crystal & theory & remark & electron barrier from the first layer into the second [eV] \\
\hline
La0.5Bi0.5LuO3/PbHfO3 interface grown on LaInO3(001) & an ML model of a dielectric-dependent hybrid + SOC & this method failed a lab check & -0.6 \\
β-Al0.25In0.25Ga1.5O3/β-Tl2O3 on β-Al0.75In0.25GaO3(010) & an ML model of a dielectric-dependent hybrid + SOC & this method failed a lab check & -2.2 \\
LaScO3/Sr0.5Pb0.5TiO3 interface grown on LaInO3(001) & an ML model of a dielectric-dependent hybrid + SOC & this method failed a lab check & -2.6 \\
AgTa0.75Nb0.25O3/BaTiO3 interface grown on KTaO3(001) & an ML model of a dielectric-dependent hybrid + SOC & this method failed a lab check & -0.1 \\